Surrogate-model predictions

a P6/mmm TiB2 (10-11)/P6_3/mmc Ta3AlC2 (0001) stack was studied in ML-r²SCAN+rVV10, where its W_sep equals 4.82 J m-2. Within ML-r²SCAN+rVV10, a Pbam Ru5Si3 (010)/P4/mmm TaRu (111) stack is found to have a W_sep of 5.63 J m-2. a R-3m NaRhO2 (0001)/Pcca BiGaO3 (001) stack was studied in ML-r²SCAN+rVV10, where its W_sep equals 0.81 J m-2. a P6_3/mmc ScTe (10-13)/Im-3m Fe (100) stack was studied in ML-r²SCAN+rVV10, where its W_sep equals 2.94 J m-2.